crystal  method  minimum distance across the interface d_min [Å]
trigonal CaMg2As2(0001) on top of hexagonal BeO(10-10)  ML-r2SCAN+rVV10  2.1
cubic LaS(100) on top of GaSe(0001) [P-6m2]  ML-r2SCAN+rVV10  3.1
cubic ZnRh2O4(110) on top of rhombohedral Sr2NI(11-20)  ML-r2SCAN+rVV10  1.9
cubic Cu(100) on top of cubic ScAl3(100)  ML-r2SCAN+rVV10  2.4
Fd-3m ZrMo2(111) on P4/nmm LaOF(101)  ML-r2SCAN+rVV10  2.1
hexagonal SrPd5(0001) on top of orthorhombic SrIn2O4(001)  ML-r2SCAN+rVV10  2.1
cubic LaS(100) on top of trigonal SrMg2As2(0001)  ML-r2SCAN+rVV10  2.5
P21/m HfSe3(101) on I-4 Cu2ZnSnS4(100)  ML-r2SCAN+rVV10  2.4
orthorhombic MgB7(010) on top of hexagonal WSe2(0001)  ML-r2SCAN+rVV10  2.4
trigonal Tm2O2S(0001) on top of tetragonal BiOF(001)  ML-r2SCAN+rVV10  2.3
monoclinic LiTa3O8(110) on top of cubic GaAs(110)  ML-r2SCAN+rVV10  2.0
P63mc BeO(10-10) on Fd-3m MgSc2S4(110)  ML-r2SCAN+rVV10  2.1
orthorhombic TaNi3(010) on top of monoclinic La2Si2O7(001)  ML-r2SCAN+rVV10  1.9
tetragonal PdHg(110) on top of cubic Y2O3(110)  ML-r2SCAN+rVV10  2.2
orthorhombic SrZnO2(001) on top of cubic AgBr(100)  ML-r2SCAN+rVV10  2.3
cubic KTaO3(110) on top of tetragonal MoSi2(101), fit 3  ML-r2SCAN+rVV10  1.7